Surrogate-model predictions

Nb on Hf's site next to Ni on Hf's site in monoclinic HfO2 (P21/c) was studied in ML-estimated HSE06, where its pair binding energy (neutral defects, energy released on pairing) equals 2.59 eV.